Rough figures, taken from calculations and perturbed at random

Within approximate r2SCAN, diffusing Cu interstitials carrying total charge +1 in AlAs (F-43m) (zinc-blende) is found to have a migration enthalpy (in all three dimensions) of 0 eV.
Within approximate HSE06, the nearest-neighbour configuration of a vacancy on the Se sublattice and a vacancy on the Zn sublattice in zinc-blende ZnSe (F-43m) (remark: the host may rearrange around v_Se–v_Zn(+2)) is found to have a binding energy of the +2 complex of 1.09 eV.
Within approximate HSE06, a complex of Al substituting for Hf and Mg at a Hf site in Hf0.5Zr0.5O2 in hafnia's polar orthorhombic form, with Hf and Zr in alternate (001) planes (remark: the host may rearrange around Al_Hf–Mg_Hf(+1); a lower state of Al_Hf–Mg_Hf(+1) may be missing; the host may rearrange around Mg_Hf(+1); a lower state of Mg_Hf(+1) may be missing) is found to have a binding energy (positive if they attract) (Al_Hf(0) + Mg_Hf(+1) → Al_Hf–Mg_Hf(+1)) of 1.36 eV.
Within approximate HSE06, F on O's site next to a vacancy of Y in cubic Y2O3 (Ia-3) (remark: at or just beyond a band edge in HSE06) is found to have a thermodynamic charge transition level (-2/-4) from the valence band of 6.06 eV.
Within approximate HSE06, a nearest-neighbor pair of substitutional hafnium on the silicon sublattice and carbon at a nitrogen site in β-Si3N4 is found to have a charge-neutral pair binding energy of -0.45 eV.
Within approximate HSE06, B in interstitial configuration in charge state +1 in zinc-blende ZnTe is found to have a migration enthalpy (in all three dimensions) of 0.91 eV.
F on O's site next to a vacancy of O in monoclinic ZrO2 (P21/c) was studied in approximate HSE06, where its reaction energy gain for F_O(+1) + v_O(0) → F_O–v_O(+1) equals -0.15 eV.
Within approximate HSE06, the P-on-Te substitution as a nearest neighbour of one P atom in place of a host Te atom in cubic CdTe (remark: the host may rearrange around P_Te–P_Te(0)) is found to have a binding energy, neutral complex from neutral partners of 0.68 eV.
Within approximate HSE06, the 1NN complex of O on the C sublattice with Ge substituting for Si in 4H-SiC is found to have a neutral-state association energy of -0.08 eV.
Au atom at an interstitial site carrying total charge +1 in SnO (tetragonal) was studied in approximate HSE06, where its kinetic barrier to long-range diffusion (within the (0 0 1) plane) equals 0.24 eV.
The Be_Ga-Zn_Ga pair in zinc-blende GaSb was studied in approximate HSE06, where its complex binding energy for total charge -2 equals 0.04 eV.
A complex of Ti on the Hf sublattice and the Zr_Hf substitutional defect at nearest-neighbour separation in polar orthorhombic HfO2 (Pca21) was studied in approximate HSE06, where its ε(+2/+1) above the valence band maximum equals 0.28 eV.
The Ti monovacancy in the first coordination shell of Nb on the Ti sublattice in rutile TiO2 was studied in approximate HSE06 (remark: sensitive to the host's soft mode; the host may rearrange around Nb_Ti–v_Ti(+1)), where its transition level above valence band (+1/-3) equals 1.57 eV.
Ge on Ga's site next to Zn on Ga's site in β-Ga2O3 was studied in approximate HSE06, where its binding energy (positive if they attract) (Ge_Ga(+1) + Zn_Ga(+1) → Ge_Ga–Zn_Ga(+2)) equals -0.27 eV.
Within approximate HSE06, the B_Ga-B_Ga complex in zinc-blende GaAs is found to have a pair binding energy for a Fermi level at the conduction band's bottom of -0.54 eV.
In on the Si sublattice and the B-on-Si substitution on neighbouring sites in diamond cubic Si (Fd-3m) was studied in approximate HSE06, where its binding energy in the neutral charge state equals 0.73 eV.